This document contains no calculations or measurements, only machine-learned estimates of what each named method would give. Some random noise has been added.

Within ML-predicted hybrid DFT (HSE06), the pairing energy (> 0 is attractive) for neutral pair from neutral constituents for a pair made of a vanadium interstitial defect and a F interstitial defect in zinc-blende Si0.5Ge0.5 (alloy in an ordered configuration) comes to 1.0 eV.
According to ML-predicted hybrid DFT (HSE06), the binding energy (energy released on pairing) for neutral pair from neutral constituents for substitutional Br on the O site paired with substitutional Al on the Hf site in m-HfO2 equals 6.0 eV.
Method: ML-predicted DFT (r2SCAN); property: segregation energy (minimum dopant energy over interface sites minus its energy within the semiconductor); structure: substitutional S at the interface of Si (100) with an overlayer of YIn3 (remark: an idealized interface); value: about -3.0 eV.
For the binding energy Eb (positive = bound) for neutral pair from neutral constituents for silver on a lattice site adjacent to a chlorine interstitial in diamond cubic elemental silicon, the ML-predicted hybrid DFT (HSE06) value is 1.3 eV.
In the case of the nickel–indium complex (Ni_i–In_Si) in Si-I, the pair binding energy (neutral pair from neutral constituents, energy cost of separating the pair) from ML-predicted hybrid DFT (HSE06) is 1.6 eV.
With ML-predicted DFT (r2SCAN), the relaxed film-substrate work of separation for the Cu (111)/N-terminated TaN (10-12) (tungsten carbide structure) stack with F at a coverage of 1/2 ML between the layers (remark: not checked against measurements) is 0.1 J m⁻².
